Read every value below as a machine-learned estimate of what the stated method would give, not as a calculation or measurement. Some random noise has been added.

Surrogate hybrid DFT (HSE06) | Al on Ga's site next to Cl on N's site in wurtzite GaN (P63mc) | binding energy (positive if they attract) (between neutral defects) | about 1.4 eV
For the binding energy of the complex for neutral defects (isolated defects minus complex) for a vacancy of As next to Te on As's site in zinc-blende AlAs (F-43m), the surrogate hybrid DFT (HSE06) value is 1.1 eV.
Based on surrogate hybrid DFT (HSE06), the binding energy (positive if they attract) (between neutral defects) for Si<sub>F</sub>–Mo<sub>Ca</sub> in cubic calcium fluoride is estimated at 5.29 eV.
The surrogate hybrid DFT (HSE06) value of the pair binding energy (positive = bound) for neutral pair from neutral constituents for C incorporated on the O sublattice neighboring Cd incorporated on the Sn sublattice (CO–CdSn) in tetragonal SnO is 0.54 eV.
The surrogate hybrid DFT (HSE06) pairing energy for neutral pair from neutral constituents (energy cost of separating the pair) for the La–Re complex (La_Be–Re_Be) in bromellite (beryllium oxide) is 0.56 eV.
Applied to As on N's site next to interstitial B in wurtzite AlN (P63mc), surrogate hybrid DFT (HSE06) gives the E$_{bind}$ for neutral pair from neutral constituents (> 0 is attractive) as 0.8 eV.
For a selenium dopant on an oxygen site neighboring a gold interstitial defect in zircon (ZrSiO4), surrogate hybrid DFT (HSE06) gives the binding energy (positive if bound) for neutral pair from neutral constituents as 1.1 eV.
The surrogate hybrid DFT (HSE06) result for the neutral binding energy (referenced to the two isolated neutral defects, positive if pairing is favoured) of the niobium adatom with an added platinum atom on top of the layer as its nearest neighbour in monolayer molybdenum diselenide is about 3.3 eV.
If you need the binding energy (positive if they attract) (between neutral defects) for a complex of substitutional Au on the Si site and substitutional Br on the C site in 4H-carborundum (P63mc), surrogate hybrid DFT (HSE06) gives about 4.2 eV.
The surrogate hybrid DFT (HSE06) value of the pair binding energy for neutral pair from neutral constituents (isolated defects minus complex) for a nearest-neighbor C_i–S_i pair in zinc-blende ZnS (#216) is 2.1 eV.
For P on O's site next to Te on O's site in rutile GeO2 (P42/mnm), the Eb (isolated defects minus complex) for neutral defects expected from surrogate hybrid DFT (HSE06) is about 1.0 eV.
Using surrogate hybrid DFT (HSE06), we find that the E_bind (neutral pair from neutral constituents, isolated defects minus complex) for C replacing O adjacent to Si replacing Hf in monoclinic HfO2 (P21/c) is 1.71 eV.
For the E_b for neutral defects (positive if bound) for a substitutional gold impurity at the indium site paired with an arsenic-site vacancy (Au_In–V_As) in CuAu-I ordered InGaAs2 (long-range-ordered alloy), the surrogate hybrid DFT (HSE06) value is 0.8 eV.
Next is a scandium interstitial defect adjacent to a platinum interstitial defect (Sc_i–Pt_i) in zinc selenide, where surrogate hybrid DFT (HSE06) puts the binding energy Eb (positive if bound) for neutral pair from neutral constituents at about 1.8 eV.
With exchange and correlation described by surrogate hybrid DFT (HSE06), the binding energy of the complex (positive = bound) for neutral pair from neutral constituents for the Cd–Ti complex (Cd<sub>Zr</sub>–Ti<sub>Zr</sub>) in ZrSiO<sub>4</sub> (No. 141) is 0.8 eV.
The surrogate hybrid DFT (HSE06) prediction for the binding energy Eb (positive = bound) for neutral pair from neutral constituents of a vacancy–carbon defect pair (Vac_Cu–C_O) in cuprite cuprous oxide is 0.02 eV.
Note on the C(O)-C(O) associate in cassiterite (SnO2): binding energy Eb (positive means attraction) for neutral pair from neutral constituents with surrogate hybrid DFT (HSE06) is 3.0 eV.
Method: surrogate hybrid DFT (HSE06); property: complex binding energy (neutral defects, energy cost of separating the pair); structure: vanadium incorporated on the Si sublattice next to Cl in an interstitial position in sinoite (Si<sub>2</sub>N<sub>2</sub>O); value: 5.1 eV.
